# Machine-learning estimates for possibly hypothetical materials

Q: What does ML-HSE06 with spin–orbit coupling give for the Hg0.5Zn0.125Mg0.375S0.375Se0.5Te0.125/InP interface on InAs(001) (remark: this method failed a lab check)?
A: The electron barrier from the first layer into the second is 0.3 eV.

Task: estimate the ML-DFT (r2SCAN) result for HfMoIr2 (space group P4/mmm, no. 123).
Answer: predicted band gap 0.0 eV

Q: What does ML-DFT (r2SCAN) give for a Ru3Hf/a-ZrO2 stack (remark: a learned potential made the glass; this method failed a lab check)?
A: The effective work function is 4.2 eV.

Task: estimate the ML-r²SCAN+U+rVV10 result for K2MnPbCl6 (space group P-1).
Answer: hole mass 1.8 m_e